Machine-learning estimates, not calculations

ML-predicted HSE gives a Cl–H defect pair (Cl$_{N}$–H$_{i}$) in GaN a complex binding energy for E$_F$ = E$_v$ + E$_g$/2 (positive if bound) of -0.76 eV.
ML-HSE predicts that an Al–Pd defect pair (Al$_{Si}$–Pd$_{Si}$) in Si (remark: shallow levels aren't counted) has an E$_c$ − ε(1+/0) of 0.76 eV.
ML-HSE gives an Al–Be defect pair (Al$_{La}$–Be$_{La}$) in hexagonal La$_2$O$_3$ (P$\bar{3}$m1, trigonal) a complex binding energy for neutral pair from neutral constituents (positive if bound) of 0.29 eV.
ML-estimated HSE predicts that a Na–H defect pair (Na$_{B}$–H$_{i}$) in c-BAs has a complex binding energy for Na$_{B}^{0}$ + H$_{i}^{0}$ ⇌ (Na$_{B}$-H$_{i}$)$^{0}$ (positive if bound) of 1.63 eV.
ML-HSE predicts that a Ba–Li defect pair (Ba$_{Hf}$–Li$_{Hf}$) in monoclinic HfO$_2$ (remark: shallow levels aren't counted) has an ε(3-/5-) − E$_v$ of 2.83 eV.
ML-estimated HSE gives Ga on Se's site next to Si on W's site in 2H-WSe2 (P63/mmc) a complex binding energy for Ga$_{Se}^{0}$ + Si$_{W}^{0}$ ⇌ (Ga$_{Se}$-Si$_{W}$)$^{0}$ (positive if bound) of 0.7 eV.
ML-estimated r²SCAN predicts that interstitial Be (Be$_{i}$) diffusion in ordered Si$_{0.5}$Ge$_{0.5}$ (F$\bar{4}$3m, cubic) (ordered zinc-blende, q=0) has a migration barrier of 0.64 eV.
surrogate HSE predicts that a Te–N defect pair (Te$_{C}$–N$_{i}$) in cubic diamond (C) (remark: shallow levels aren't counted) has an ε(1+/0) − E$_v$ of 4.03 eV.
ML-HSE gives Mo on Ga's site next to Y on Ga's site in beta-Ga2O3 (C2/m) a complex binding energy for neutral pair from neutral constituents (positive if bound) of 0.07 eV.
estimated HSE predicts that a N–Nb defect pair (N$_{O}$–Nb$_{Si}$) in quartz (SiO$_2$) (P3$_2$21, trigonal) (remark: shallow levels aren't counted) has an ε(2+/1+) − E$_v$ of 0.05 eV.
ML-predicted HSE gives H migration by the interstitial mechanism in In2O3 (Ia-3) (bixbyite, charge +1) a migration barrier of 1 eV.
ML-HSE predicts that Be on Si's site next to Ga on Si's site in 3C-SiC (F-43m) (remark: shallow levels aren't counted) has an E$_c$ − ε(1-/2-) of 1.29 eV.
ML-HSE predicts that a Na–Sc defect pair (Na$_{Cd}$–Sc$_{Cd}$) in CdTe has a complex binding energy for neutral pair from neutral constituents (positive if bound) of 1.82 eV.
ML-predicted r²SCAN gives Ga migration by the interstitial mechanism in LiTaO3 (R3c) (rhombohedral, charge +1) a migration barrier of 1.21 eV.
estimated HSE gives Ca on In's site next to Ca on In's site in zinc-blende InP (F-43m) (remark: shallow levels aren't counted) an ε(1-/2-) − E$_v$ of 0.31 eV.
surrogate HSE gives interstitial Br (Br$_{i}$) diffusion in Sc$_2$O$_3$ (Ia$\bar{3}$, cubic) (bixbyite, q=-1) a migration barrier of 1.66 eV.
ML-estimated HSE predicts that Ca on Si's site next to I on N's site in Si2N2O (Cmc21) (remark: shallow levels aren't counted) has an E$_c$ − ε(2+/1+) of 5.71 eV.
ML-estimated HSE gives a Mo–C defect pair (Mo$_{Ge}$–C$_{i}$) in hexagonal GeO$_2$ (remark: shallow levels aren't counted) an ε(1+/0) − E$_v$ of 3.08 eV.
surrogate HSE predicts that Si on Al's site next to interstitial Cu in α-Al2O3 (R-3c) has a complex binding energy for Si$_{Al}^{1+}$ + Cu$_{i}^{3+}$ ⇌ (Si$_{Al}$-Cu$_{i}$)$^{4+}$ (positive if bound) of -1.03 eV.
surrogate HSE gives Mo on Ti's site next to interstitial Na in tetragonal SrTiO3 (I4/mcm) (remark: shallow levels aren't counted) an ε(2+/1+) − E$_v$ of 3.01 eV.
estimated HSE predicts that an As–Zr defect pair (As$_{Ti}$–Zr$_{Ti}$) in anatase TiO$_2$ (remark: shallow levels aren't counted) has an E$_c$ − ε(1+/1-) of 0.32 eV.
ML-HSE predicts that a vacancy–Na defect pair (V$_{W}$–Na$_{i}$) in tungstenite (WS$_2$) (P6$_3$/mmc, hexagonal) has a complex binding energy for neutral pair from neutral constituents (positive if bound) of 2.11 eV.
ML-predicted HSE predicts that a F–F defect pair (F$_{As}$–F$_{i}$) in GaAs (remark: shallow levels aren't counted) has an E$_c$ − ε(1+/1-) of 0.16 eV.
ML-estimated HSE predicts that a Cd–Ta defect pair (Cd$_{Si}$–Ta$_{Si}$) in β-Si$_3$N$_4$ (remark: shallow levels aren't counted) has an ε(1+/0) − E$_v$ of 0.39 eV.